Estimates for ideal, clean interfaces

ML-predicted r2SCAN+rVV10 run on cubic Cu3Au (100) deposited on tetragonal ZnGa2S4 (100) (remark: this method failed a lab check: work of separation) finished: work of separation = 1.54 J/m²
ML-predicted r2SCAN+rVV10 run on F-43m CdTe(110) on Pnma Ca3SiO(100) finished: work of separation = 1.27 J/m²
ML-predicted r2SCAN+rVV10 run on tetragonal Th2N2Te (101) deposited on orthorhombic V2MoO8 (010) finished: work of separation = 1.54 J/m²
ML-predicted r2SCAN+rVV10 run on cubic Cu (110) deposited on rhombohedral CuAlO2 (01-12) (remark: this method failed a lab check: work of separation) finished: work of separation = 1.28 J/m²
ML-predicted r2SCAN+rVV10 run on tetragonal TaP (103) deposited on hexagonal Dy (10-10) finished: work of separation = 3.09 J/m²
ML-predicted r2SCAN+rVV10 run on tetragonal MnPt (101) deposited on orthorhombic Ru5Si3 (010) finished: work of separation = 3.59 J/m²
ML-predicted r2SCAN+rVV10 run on rhombohedral Ni3S2 (10-11) deposited on cubic Mg3NF3 (100) (remark: this method failed a lab check: work of separation) finished: work of separation = 1.43 J/m²
ML-predicted r2SCAN+rVV10 run on Pm-3m YAg(110) on Pm-3m HoMg(100) finished: work of separation = 1.99 J/m²
ML-predicted r2SCAN+rVV10 run on cubic LiZn (110) deposited on cubic ThSe (100) finished: work of separation = 1.02 J/m²
ML-predicted r2SCAN+rVV10 run on Cmcm NiB(110) on I4/mmm In(001) finished: work of separation = 2.21 J/m²
ML-predicted r2SCAN+rVV10 run on rhombohedral AlF3 (01-12) deposited on tetragonal ZrGeO4 (001) finished: work of separation = 1.41 J/m²
ML-predicted r2SCAN+rVV10 run on trigonal SiTe2 (0001) deposited on hexagonal MoS2 (0001) (remark: this method failed a lab check: work of separation) finished: work of separation = 0.3 J/m²
ML-predicted r2SCAN+rVV10 run on tetragonal GeO2 (110) deposited on cubic SnF3 (110) finished: work of separation = 0.88 J/m²
ML-predicted r2SCAN+rVV10 run on cubic ZnSe (110) deposited on tetragonal AuI (001) finished: work of separation = 0.17 J/m²
ML-predicted r2SCAN+rVV10 run on Pmmn Cu3Ge(100) on R-3m NaInSe2(11-20) (remark: this method failed a lab check: work of separation) finished: work of separation = 0.92 J/m²
ML-predicted r2SCAN+rVV10 run on cubic TmAu (100) deposited on trigonal HfS2 (0001) (remark: this method failed a lab check: work of separation) finished: work of separation = 1.81 J/m²
ML-predicted r2SCAN+rVV10 run on rhombohedral Sb (0001) deposited on orthorhombic Rb2PtS2 (001) (remark: this method failed a lab check: work of separation) finished: work of separation = 0.31 J/m²
ML-predicted r2SCAN+rVV10 run on I4/mmm TiAl3(001) on P6/mmm ZrB2(11-20) finished: work of separation = 3.92 J/m²
ML-predicted r2SCAN+rVV10 run on La(001) on ZrSi2(001) (C49 structure) (remark: this method has passed no lab check, and failed one on pairs that react) finished: work of separation = 2.44 J/m²
ML-predicted r2SCAN+rVV10 run on hexagonal TaB2 (10-11) deposited on tetragonal CoGa3 (111) finished: work of separation = 2.24 J/m²
ML-predicted r2SCAN+rVV10 run on Im-3m Mo(110) on R-3m Sr2NI(0001) (remark: this method failed a lab check: work of separation) finished: work of separation = 0.61 J/m²
ML-predicted r2SCAN+rVV10 run on hexagonal Ni3N (0001) deposited on rhombohedral TlErS2 (0001) (remark: this method failed a lab check: work of separation) finished: work of separation = 0.92 J/m²
ML-predicted r2SCAN+rVV10 run on F-43m NbRuSb(110) on Fm-3m Cs2PtCl6(110) finished: work of separation = 1.3 J/m²
ML-predicted r2SCAN+rVV10 run on hexagonal SrAg5 (10-10) deposited on cubic Ni (111) finished: work of separation = 2.39 J/m²